Within ML-r²SCAN+rVV10, Hg$_2$CdS$_3$ (space group Imm2) is found to have a shear modulus G of 14.2 GPa.
SrLu$_3$InSnO$_9$ (space group P3$_1$21) was studied in ML-r2SCAN, where its electronic contribution to the dielectric constant equals 3.90.
RbPt2IrS6 (space group C2/m) was studied in ML-r²SCAN+rVV10, where its formation energy from the elements equals -0.64 eV per atom.
TaN on AlGaN2(0001) was studied in ML-r²SCAN with HSE06 band edges (remark: this method failed a lab check), where its Schottky barrier to the conduction band equals 1.38 eV.
Within ML-r2SCAN, Co$_3$Ni$_8$Pt$_4$ (space group P-1) is found to have an estimated energy gap of 0.00 eV.
The (20-23) surface of PdCrS$_2$ (space group P6$_3$/mmc) was studied in ML-RPBE, where its E$_{ad}$ of N using RPBE equals 1.20 eV.
Within ML-r2SCAN, Ga$_2$AsSb (001) covered by Sc$_3$CoC$_4$ is found to have an energy per unit interface area of -0.12 J m-2.
Within ML-HSE06, AuIr$_3$Bi$_2$Se$_6$ (space group C2/m) is found to have an estimated energy gap of 0.29 eV.
Within ML-r2SCAN, caesium metaphosphate (space group P6$_3$22) (absolute temperature 300 K) is found to have a phonon thermal conductivity of the isotopically pure crystal of 1.29 W/m·K.
Within ML-r²SCAN with HSE06 band edges, zinc telluride (110) covered by YNi (remark: this method failed a lab check) is found to have a Schottky barrier to the conduction band of 0.71 eV.
Within ML-r²SCAN+rVV10, Ba$_2$SrIn$_2$Bi$_4$ (space group C2/m) is found to have a shear modulus G of 14.1 GPa.
the TaN-ended tantalum nitride (0001) (ε-TaN type)–tantalum (110) interface was studied in ML-r²SCAN+rVV10 (remark: this method failed a lab check), where its interface separation energy equals 4.68 J m-2.
Dy$_4$Zn$_3$Al$_3$As$_9$ (space group C2) was studied in ML-HSE06 (remark: 4f levels left out), where its estimated energy gap equals 0.74 eV.
Within ML-HSE06+SOC, the gallium antimonide/cadmium selenide heterojunction, coherently strained to (001)-oriented InP$_{0.75}$Sb$_{0.25}$ (remark: this method failed a lab check) is found to have a VBO (GaSb − CdSe) of 1.47 eV.
Within ML-r2SCAN, a-ZrO$_2$ with a CoTc metal gate (remark: a learned potential made the glass; this method failed a lab check) is found to have a Φ$_m$,eff of 4.33 eV.
amorphous SmTaO4 on monolayer MoS2 was studied in ML-r²SCAN with hybrid band edges (remark: a learned potential made the glass; this method failed a lab check; 4f levels left out), where its conduction band offset (SmTaO$_4$ relative to MoS$_2$) equals 2.38 eV.